# Estimates from a network trained on simulations for possibly hypothetical materials

Formula, Space group, Case, Method, Result
Rb2Ti2O5, P-43m, (311) face, an ML model of the study of adsorption in HSE06 (starting from r2SCAN's structures), E_ads of H2O (HSE06) -1.0 eV
Ca2Si2AsP3, C2, (021) face, ML-RPBE, adsorption energy of atomic oxygen at the GGA-RPBE level -0.7 eV
LaAl, Pm-3m, (310) face, ML-RPBE, adsorption energy of atomic hydrogen at the GGA-RPBE level -0.6 eV
IrSiO3, Pnma, (121) surface, an ML model of the study of adsorption in HSE06 (starting from r2SCAN's structures), E_ads of CO (HSE06) -2.5 eV
RbV4S8, R3m, (10-14) face, ML-RPBE, ΔE_ads(CO) at the RPBE level -0.5 eV
Rh2Ga2Ge, P6_3/mmc, (0001) face, an ML model of the study of adsorption in HSE06 (starting from r2SCAN's structures), energy of hydrogen adsorption with the Heyd–Scuseria–Ernzerhof (HSE06) functional -0.3 eV
SrCr3NiIr3Rh, F-43m, (110) face, an ML model of the study of adsorption in HSE06 (starting from r2SCAN's structures), E_ads of OH (HSE06) -1.3 eV
Mn5PdO8, F-43m, (100) face, ML-RPBE, adsorption energy of atomic carbon at the GGA-RPBE level 3.7 eV
KInAs4, Pnma, (101) face, ML-r²SCAN, *HCOO adsorption energy ΔE from r2SCAN -1.7 eV
Mg3InSn2, Cmmm, (131) surface, ML-RPBE, adsorption energy of atomic chlorine at the GGA-RPBE level -1.5 eV
Pd5Te, C2/m, (110) surface, ML-r²SCAN, S adsorption energy (r2SCAN) -1.6 eV
La8PtGa2, P4mm, (102) face, ML-RPBE, adsorption energy of atomic chlorine at the GGA-RPBE level -2.9 eV
In3S4, I-43d, (100) face, ML-RPBE, ΔE_ads(OH) at the RPBE level 0.4 eV
RbNiO2, Cmce, (131) face, an ML model of the study of adsorption in HSE06+D4 (starting from r2SCAN's structures), F adsorption energy (HSE06+D4) 0.1 eV
ZrTeS, P3m1, (11-21) face, "ML-BEEF-vdW, on RPBE's structures", "ΔE_ads of H* (DFT, BEEF-vdW) 0.4 eV"
Sc4Bi3AsPd18Au, P4/mmm, (104) surface, ML-RPBE, adsorption energy of atomic oxygen at the GGA-RPBE level 0.1 eV
La2PtTe, R-3m, (10-11) face, an ML model of the study of adsorption in HSE06 (starting from r2SCAN's structures), energy of hydrogen adsorption with the Heyd–Scuseria–Ernzerhof (HSE06) functional -0.7 eV
Ba4Sr2In2Sn2O13, P-6m2, (11-24) face, ML-RPBE, adsorption energy of atomic nitrogen at the GGA-RPBE level 1.6 eV
Rh4AuPt3, P4/mmm, (104) face, ML-RPBE, adsorption energy of atomic sulfur at the GGA-RPBE level -1.8 eV
Sc2MnRh5B2, P4/mbm, (211) face, an ML model of the study of adsorption in HSE06+D4 (starting from r2SCAN's structures), S adsorption energy (HSE06+D4) -2.9 eV
BaMg4In8, I4/mmm, (103) surface, an ML model of the study of adsorption in HSE06+D4 (starting from r2SCAN's structures), O adsorption energy (HSE06+D4) -1.0 eV
NiCo, P6_3/mmc, (10-10) face, ML-RPBE, adsorption energy of atomic nitrogen at the GGA-RPBE level 0.1 eV
Ga4Sb3, I-43d, (321) face, ML-r²SCAN, *CO adsorption energy ΔE from r2SCAN -0.4 eV
Sc4FeZn3, P4/mmm, (001) surface, ML-RPBE, ΔE_ads(CO) at the RPBE level -2.6 eV